ZrCu5 on GaSb(110)
functional: ML-r²SCAN
γ_int: 0.53 J m-2

Cr5Ni4Ge [C2/m], (100) surface
functional: ML-RPBE
hydrogen adsorption energy calculated with the RPBE functional: -0.64 eV

Cu2CdGeTe2S2 [C2], Na on Cd's site, in the growth that favours it most
functional: ML-r²SCAN with HSE06 band edges
remark: further charges may be stable
defect formation energy at mid-gap: 0.44 eV

cubic Ge₂LaO₆Ta [Fm3̄m]
functional: ML-GW (G0W0 from r²SCAN)
estimated VBM–CBM gap: 3.32 eV

Cu₃Sn (001) [Pmmn]/Bi (0001) [R3̄m]
functional: ML-r²SCAN+rVV10
remark: this method failed a lab check
work of separation (WoS): 0.72 J m-2

tetragonal SiTaZr₂ (112) surface [I4/mmm]
functional: ML-r²SCAN
meta-GGA (r2SCAN) adsorption energy for *O: -3.21 eV

hexagonal AgNa₅P₂ [P6₃/mmc]
functional: ML-r²SCAN, quasi-harmonic to first order
direction-averaged linear expansion coefficient αL(300 K) computed with the r2SCAN functional: 28.1 ppm/K

monoclinic BiF₆Sc (010) surface [C2/c]
functional: ML-r²SCAN
surface formation energy: 0.34 J m-2

Y₃Cd/a-ZrO₂ gate stack, with 2 O/nm² at the interface
functional: ML-r²SCAN
remark: a learned potential made the glass; this method failed a lab check
Φm,eff: 3.51 eV

monoclinic AsBiLa₃O [P2₁/m]
functional: ML-r²SCAN
bare plasma frequency ωpl: 1.70 eV

crystalline Nb₃ScN₄/a-Al₂O₃ gate stack, with 7 O/nm² at the interface
functional: ML-r²SCAN
remark: a learned potential made the glass
work of adhesion Wad for rigid separation: 3.82 J m-2

CuGeSb2 [I-42d], (211) surface
functional: ML-GGA-PBEsol
surface formation energy: 0.58 J m-2